Surrogate-model predictions

With estimated r²SCAN+rVV10, we obtain for VB2(10-11) [P6/mmm]/W(100) [Im-3m] an interfacial work of separation of 4.8 J m-2. With estimated r²SCAN+rVV10, we obtain for Ni3N(0001) [P6322]/Na(111) [Im-3m] an interfacial work of separation of 2 J m-2. Calculations on P63/mmc CuAlO2(11-20) on Pnna BiTaO4(010) with estimated r²SCAN+rVV10 yield an interfacial work of separation of 1.1 J m-2. Calculations on C2/m TiO(20-1) on Fm-3m Ag(111) with estimated r²SCAN+rVV10 yield an interfacial work of separation of 1.8 J m-2. Calculations on the Tl(0001)–W5Si3(101) (W5Si3 structure) interface with estimated r²SCAN+rVV10 (remark: this method has passed no lab check, and failed one on pairs that react) yield an interfacial work of separation of 1.7 J m-2. With estimated r²SCAN+rVV10, we obtain for Al(111) [Fm-3m]/Dy(10-10) [P63/mmc] an interfacial work of separation of 2.3 J m-2. Calculations on PbS(111) [Fm-3m]/HfSe2(0001) [P-3m1] with estimated r²SCAN+rVV10 yield an interfacial work of separation of 0.2 J m-2. Calculations on Ba2HfS4(110) [I4/mmm]/La2O3(0001) [P-3m1] with estimated r²SCAN+rVV10 yield an interfacial work of separation of 0.9 J m-2. With estimated r²SCAN+rVV10, we obtain for Fm-3m Au(100) on P63/mcm Y5Ge3(0001) an interfacial work of separation of 3.4 J m-2. Calculations on PdTe2(0001) [P-3m1]/Hf3Si2(110) [P4/mbm] with estimated r²SCAN+rVV10 yield an interfacial work of separation of 2.9 J m-2. Calculations on PdSb2(111) [Pa-3]/Pd(111) [Fm-3m] with estimated r²SCAN+rVV10 yield an interfacial work of separation of 2.9 J m-2. Calculations on the La(001)–ReB2(10−10) (rhenium diboride structure) interface with estimated r²SCAN+rVV10 (remark: this method has passed no lab check, and failed one on pairs that react) yield an interfacial work of separation of 3.3 J m-2.